Output of a DFT surrogate for known or invented materials:

[ML-PBEsol+U] Fr5MnZrNbO5F6 (P4) (remark: without LO-TO splitting): highest zone-center phonon frequency = 746 cm⁻¹
[ML-DFT-r2SCAN] Bi2SiS5(100) surface (C2/c, no. 15): surface energy = 0.2 J/m²
[ML-DFT-r2SCAN] crystalline MoScN2/a-HfSiO4 (remark: a learned potential made the glass): unrelaxed work of separation = 1.2 J/m²
[ML-r2SCAN+rVV10] Ga2AlCrS6 (C2/c, no. 15): mean lattice thermal conductivity with one isotope of each element at 300 K by the Boltzmann equation in r2SCAN = 8 W/(m K)
[ML-DFT-r2SCAN] Ca2Lu4Sn3O2 (I4/mmm, no. 139): bulk modulus = 66 GPa
[ML-DFT-r2SCAN] AgTa2Se4(001) surface (Cmcm, no. 63): work function = 4.1 eV
[ML-DFT-r2SCAN] Zr16CoSi7 (I422, no. 97): estimated band gap = 0.0 eV
[ML-DFT-r2SCAN] Rb3YSi2O7 (P6_3/mcm, no. 193): shear modulus = 44 GPa
[ML-r2SCAN+rVV10] film of triclinic HfZrO4(101) [baddeleyite (-101)] on SrMoO4(112) (remark: this method failed a lab check): work of separation = 1.4 J/m²
[ML-DFT-r2SCAN] LaScAl4Zn5Ni3 (Cmmm, no. 65), neutral Sc vacancy, Sc-rich: formation energy = 3.1 eV
[ML-r2SCAN with HSE06 band edges] 4H-SiC(000-1) with a ScNi overlayer (remark: this method failed a lab check): electron barrier = 1.3 eV
[ML-DFT-r2SCAN] Y2TeAuO3 (I4/mmm, no. 139): plasma frequency = 3.7 eV
[ML-DFT-r2SCAN] Sc3Y2NbMn6 (C2/m, no. 12): plasma frequency = 2.1 eV
[ML-DFT-r2SCAN] RuPSi(001) surface (P2_1/m, no. 11): surface energy = 1.4 J/m²
[ML-r2SCAN+rVV10 with HSE06 band edges] InGaP2(001) [zincblende (100)] on AgTcO4(001): valence offset (film less substrate) = 2.1 eV
[ML-DFT-HSE06] La2Ti3O9 (P6_3/mmc, no. 194): estimated band gap = 3.5 eV